Estimates for ideal, clean interfaces

Within ML-r2SCAN+rVV10, Pm-3m ScRh3(111) on Pm-3m PaIr3(100) is found to have a work of separation of 4.43 J/m².
P4/nmm PbBrF(001) on P3121 Te(10-10) was studied in ML-r2SCAN+rVV10, where its work of separation equals 0.2 J/m².